According to ML-r2SCAN with HSE06 band edges, a Cu dopant on a Mg site (CuMg) in wurtzite-derived Mg₂PN₃ (remark: further charges may be stable) has a (0/−1) thermodynamic transition level above the valence band edge of 1.91 eV.
According to ML-r2SCAN with HSE06 band edges, an O dopant on a Sb site (OSb) in FeSiAsSb (#9) (remark: further charges may be stable) has a (0/−1) thermodynamic transition level above the valence band edge of 0.42 eV.
At the ML-HSE06 level, a N dopant on a Te site (NTe) in HfGeTe₄ (#36) (remark: further charges may be stable) shows a (0/−1) thermodynamic transition level above the valence band edge of 0.04 eV.
According to ML-r2SCAN with HSE06 band edges, a Li dopant on a Zn site (LiZn) in ZnSrB₂O₅ (#14) (remark: further charges may be stable) has a (0/−1) thermodynamic transition level above the valence band edge of 1.67 eV.
According to ML-HSE06, a F interstitial (Fᵢ) in SrF₂ (strontium fluoride) (#62) (remark: further charges may be stable) has a (0/−1) thermodynamic transition level above the valence band edge of 2.31 eV.
At the ML-r2SCAN with HSE06 band edges level, Zn on the Si site (ZnSi) in Zn₇MgSi₈Sb₁₆ (#10) (remark: further charges may be stable) shows a (0/−1) thermodynamic transition level above the valence band edge of 0.04 eV.
According to ML-HSE06, H in an interstitial position (Hᵢ) in TlSeN₃ (#11) (remark: further charges may be stable) has a (0/−1) thermodynamic transition level above the valence band edge of 1.46 eV.
According to ML-HSE06, aluminum replacing chlorine in rhombohedral RbZn₂(BO₃)Cl₂ (R32, rhombohedral) (remark: further charges may be stable) has a (0/−1) thermodynamic transition level above the valence band edge of 4.49 eV.
At the ML-HSE06 level, a vacant Ta site (VTa) in TaAg₃Te₄ (#215) (remark: further charges may be stable) shows a (0/−1) thermodynamic transition level above the valence band edge of 0.70 eV.
At the ML-HSE06 level, a vacant F site (VF) in rhombohedral holmium oxyfluoride (remark: further charges may be stable; 4f levels left out) shows a (0/−1) thermodynamic transition level above the valence band edge of 5.84 eV.
At the ML-r2SCAN with HSE06 band edges level, a Sr dopant on a Cs site (SrCs) in Ag₂Rb₃CsF₆ (#15) (remark: further charges may be stable) shows a (0/−1) thermodynamic transition level above the valence band edge of 3.68 eV.
At the ML-r2SCAN with HSE06 band edges level, a Mg dopant on a Sc site (MgSc) in Au₂AsScSe₄ (#82) (remark: further charges may be stable) shows a (0/−1) thermodynamic transition level above the valence band edge of 0.06 eV.
According to ML-r2SCAN with HSE06 band edges, O on the Br site (OBr) in AuOBr (#148) (remark: further charges may be stable) has a (0/−1) thermodynamic transition level above the valence band edge of 1.67 eV.
According to ML-r2SCAN+rVV10 with HSE06 band edges, Fe on In's site in InAlAs2 (I-42d) (remark: further charges may be stable) has a (0/−1) thermodynamic transition level above the valence band edge of 0.87 eV.
At the ML-r2SCAN+rVV10 with HSE06 band edges level, a Ti dopant on a S site (TiS) in Al₄P₆S₁₈ (#5) (remark: further charges may be stable) shows a (0/−1) thermodynamic transition level above the valence band edge of 2.17 eV.
According to ML-r2SCAN with HSE06 band edges, a vanadium dopant on an Y site in Y₃KF₁₀ (#225) (remark: further charges may be stable) has a (0/−1) thermodynamic transition level above the valence band edge of 6.65 eV.
According to ML-HSE06, an As dopant on an O site (AsO) in orthorhombic zinc tantalate (remark: further charges may be stable) has a (0/−1) thermodynamic transition level above the valence band edge of 3.10 eV.
According to ML-HSE06, a Mg dopant on an In site (MgIn) in In₂AsP (#160) (remark: further charges may be stable) has a (0/−1) thermodynamic transition level above the valence band edge of 0.03 eV.
According to ML-HSE06, a vacant Sr site (VSr) in SrMgC₂O₆ (#148) (remark: further charges may be stable) has a (0/−1) thermodynamic transition level above the valence band edge of 0.90 eV.
At the ML-r2SCAN with HSE06 band edges level, an Al dopant on an In site (AlIn) in TaInCaO₅ (#15) (remark: further charges may be stable) shows a (0/−1) thermodynamic transition level above the valence band edge of 4.60 eV.
According to ML-r2SCAN+rVV10 with HSE06 band edges, a Mn dopant on a Zr site (MnZr) in Zr₃Ba₂O₈ (#12) (remark: further charges may be stable) has a (0/−1) thermodynamic transition level above the valence band edge of 2.76 eV.
At the ML-HSE06 level, a Se dopant on a Br site (SeBr) in β-zirconium nitride bromide (remark: further charges may be stable) shows a (0/−1) thermodynamic transition level above the valence band edge of 0.56 eV.
At the ML-HSE06 level, Y on the Cs site (YCs) in YLuCs₂Si₂S₈ (#5) (remark: further charges may be stable) shows a (0/−1) thermodynamic transition level above the valence band edge of 3.53 eV.
According to ML-r2SCAN with HSE06 band edges, Be on In's site in Ba2InSnS4 (I-4) (remark: further charges may be stable) has a (0/−1) thermodynamic transition level above the valence band edge of 0.40 eV.
At the ML-r2SCAN with HSE06 band edges level, a Li dopant on a Zn site (LiZn) in ZnS (zinc sulfide) (#186) (remark: further charges may be stable) shows a (0/−1) thermodynamic transition level above the valence band edge of 0.28 eV.
According to ML-HSE06, a vanadium dopant on a P site in BePO₂N (#9) (remark: further charges may be stable) has a (0/−1) thermodynamic transition level above the valence band edge of 3.57 eV.
At the ML-DD-RSH-CAM level, a Si dopant on an As site (SiAs) in Li₇AsN₄ (#137) (remark: further charges may be stable) shows a (0/−1) thermodynamic transition level above the valence band edge of 1.52 eV.
At the ML-r2SCAN+rVV10 with HSE06 band edges level, H in an interstitial position (Hᵢ) in Ca₅Sb₄ (#186) (remark: further charges may be stable) shows a (0/−1) thermodynamic transition level above the valence band edge of 0.10 eV.
According to ML-r2SCAN with HSE06 band edges, an Al dopant on a Hf site (AlHf) in ZrHf₃O₈ (#2) (remark: further charges may be stable) has a (0/−1) thermodynamic transition level above the valence band edge of 1.05 eV.
At the ML-r2SCAN with HSE06 band edges level, Al on the P site (AlP) in Al₂Sr₄AsP₄ (#15) (remark: further charges may be stable) shows a (0/−1) thermodynamic transition level above the valence band edge of 0.71 eV.
At the ML-r2SCAN+rVV10 with HSE06 band edges level, As on P's site in SrCaP2 (P-62m) (remark: further charges may be stable) shows a (0/−1) thermodynamic transition level above the valence band edge of 1.01 eV.
At the ML-HSE06 level, an Al dopant on a Si site (AlSi) in Ta₆Sr₃Si₄O₂₆ (#189) (remark: further charges may be stable) shows a (0/−1) thermodynamic transition level above the valence band edge of 0.91 eV.